Surrogate-model predictions

| Formula | Space group | Case | Functional | Result |
|---|---|---|---|---|
| MoS2 | - | +1 state of F_int, bulk 2H | ML-estimated r2SCAN | migration barrier 1.18 eV |
| SnO2 | - | 0 state of S on interstitial sites, rutile | estimated r2SCAN | diffusion barrier 0.71 eV |
| WSe2 | P63/mmc | migration of interstitial Ge, bulk 2H, charge 0 | ML-estimated r2SCAN | migration barrier 0.93 eV |
| hcp Co | - | N in interstitial configuration | estimated r2SCAN | energy barrier for diffusion (excluding formation) 1.11 eV |